Estimated by a model fitted to DFT

compound & space group & system & theory & remark & result \\
\hline
wurtzite GaN & - & nearest-neighbour configuration of the La-on-Ga substitution and a single Y atom replacing Ga & ML-predicted HSE06 & shallow levels aren't counted & thermodynamic +1/0 level above the valence band 0.23 eV \\
monoclinic HfO2 & P21/c & interstitial Na in the first coordination shell of the V_O defect & ML-estimated HSE06 & shallow levels aren't counted & transition level above valence band (0/-1) 5.18 eV \\
wurtzite ZnO & - & complex of Na substituting for Zn and substitutional Sb on the Zn sublattice & ML-predicted HSE06 & shallow levels aren't counted & +1/0 charge-state transition energy above the VBM 2.13 eV \\
θ-Al2O3 & C2/m & interstitial H next to interstitial Mn & ML-estimated HSE06 & shallow levels aren't counted & transition level above valence band (+3/+2) 2.02 eV \\
4H-SiC & - & substitutional Br on the Si sublattice next to Sb on the C site & estimated HSE06 & shallow levels aren't counted & +1/0 level, VBM-referenced 2.04 eV \\